Estimated by a model fitted to DFT

ML-HSE06 run on HfO2 in Pca21, Te on O's site next to interstitial Na (remark: shallow levels aren't counted) finished: (+5/+3) charge transition level above the VBM = 1.05 eV
estimated HSE06 run on hexagonal lanthanum oxide in No. 164, tungsten–nitrogen complex (W_{La}–N_{O}) finished: association energy (positive = bound) for (N_{O}–W_{La})^•• from N_{O}′ + W_{La}^••• = 1.7 eV
ML-predicted HSE06 run on zincblende indium phosphide in No. 216, carbon–arsenic complex (C_{P}–As_{In}) finished: association energy (positive = bound) for E_F = E_v + E_g/2 = 0.88 eV
ML-HSE06 run on 4H-silicon carbide, vacancy–silicon complex (V_{C}–Si_{C}) finished: association energy (positive = bound) for (Si_{C}–V_{C})^• from Si_{C}^× + V_{C}^• = 0.98 eV
surrogate HSE06 run on cubic diamond (carbon), oxygen–manganese complex (O_{i}–Mn_{i}) (remark: shallow levels aren't counted) finished: (+2/+1) charge transition level above the VBM = 1.48 eV
surrogate HSE06 run on beta-Si3N4 in P63/m, Be on Si's site next to Ca on Si's site (remark: shallow levels aren't counted) finished: (-1/-2) charge transition level above the VBM = 1.88 eV
estimated HSE06 run on alumina (Al2O3) in No. 12, bismuth hopping between interstitial positions, θ-phase, triply positive finished: migration barrier = 1.59 eV
estimated HSE06 run on zinc sulfide (ZnS) in No. 216, vacancy-assisted diffusion of substitutional hafnium on zinc sites, zinc-blende, doubly negative finished: migration barrier = 1.79 eV
ML-predicted HSE06 run on rutile GeO2 in P42/mnm, interstitial Cr next to interstitial Cr (remark: shallow levels aren't counted) finished: (+1/0) charge transition level above the VBM = 3.28 eV
surrogate HSE06 run on β-gallium oxide, gallium–vacancy complex (Ga_{i}–V_{O}) (remark: shallow levels aren't counted) finished: (+1/-1) charge transition level above the VBM = 4.18 eV
ML-estimated HSE06 run on h-boron nitride in No. 194, sodium–hydrogen complex (Na_{i}–H_{i}) finished: association energy (positive = bound) for (H_{i}–Na_{i})^•• from H_{i}^• + Na_{i}^• = -0.94 eV
estimated r²SCAN run on zinc oxide (ZnO) in No. 186, niobium hopping between interstitial positions, wurtzite, net charge +4 finished: migration barrier = 1.39 eV
ML-estimated r²SCAN run on ordered In0.5Ga0.5As in No. 115, rhenium hopping between interstitial positions, ordered zinc-blende, net charge 0 finished: migration barrier = 0.62 eV
ML-HSE06 run on wurtzite AlN in P63mc, Hf on Al's site next to In on Al's site finished: association energy (positive = bound) for (Hf_{Al}–In_{Al})′ from Hf_{Al}′ + In_{Al}^× = 0.45 eV
estimated HSE06 run on diamond cubic silicon in No. 227, chromium–nitrogen complex (Cr_{i}–N_{Si}) finished: association energy (positive = bound) for (N_{Si}–Cr_{i})^× from N_{Si}′ + Cr_{i}^• = 1.89 eV
ML-HSE06 run on quartz (silica) in No. 154, sodium–fluorine complex (Na_{i}–F_{O}) finished: association energy (positive = bound) for E_F = E_v + E_g/2 = -0.87 eV
ML-estimated HSE06 run on IGZO (InGaZnO4) in No. 10, scandium–arsenic complex (Sc_{In}–As_{O}), modeled as an ordered alloy finished: association energy (positive = bound) for (As_{O}–Sc_{In})^× from As_{O}^× + Sc_{In}^× = 0.07 eV
ML-HSE06 run on ordered Hf0.5Zr0.5O2 in No. 7, nitrogen–indium complex (N_{O}–In_{Hf}), modeled as an ordered alloy finished: association energy (positive = bound) for neutral pair from neutral constituents = 1.7 eV
ML-predicted HSE06 run on c-boron arsenide, indium–gallium complex (In_{B}–Ga_{B}) finished: association energy (positive = bound) for E_F = E_v + E_g/2 = -0.21 eV
surrogate HSE06 run on tin dioxide (SnO2) in No. 136, vacancy-assisted diffusion of substitutional iodine on oxygen sites, rutile, singly positive finished: migration barrier = 3.27 eV
ML-predicted r²SCAN run on YAG (Y3Al5O12) in No. 230, molybdenum hopping between interstitial positions, garnet, net charge 0 finished: migration barrier = 0.99 eV
ML-predicted HSE06 run on MgO in Fm-3m, Sb migration by the vacancy mechanism, rock-salt, on Mg's site, paired with a vacancy of Mg, charge +1 finished: migration barrier = 3.46 eV
ML-r²SCAN run on ZnSe in F-43m, Co migration by the interstitial mechanism, zinc-blende, charge +2 finished: migration barrier = 0.41 eV
ML-estimated HSE06 run on cubic gallium antimonide, nitrogen–calcium complex (N_{Sb}–Ca_{Ga}) finished: association energy (positive = bound) for (Ca_{Ga}–N_{Sb})′ from Ca_{Ga}′ + N_{Sb}^× = 0.92 eV